Values estimated by a neural network for possibly hypothetical materials.

trigonal BaSnTeO₆ (P312, no. 149)
functional: ML-r2SCAN meta-GGA
F_vib including zero-point energy at 298 K: 36 meV per atom

BaNiNbS3 (Cmcm)
functional: ML-r2SCAN meta-GGA
cohesive energy (E_coh): 5.10 eV per atom

orthorhombic Ta₂₁Y₆O₂₆ (Immm, no. 71)
functional: ML-r2SCAN meta-GGA
Young's modulus: 303 GPa

hexagonal Ga₄Ni₁₅Pt₅ (P6/mmm, no. 191)
functional: ML-r2SCAN meta-GGA
Young's modulus: 217 GPa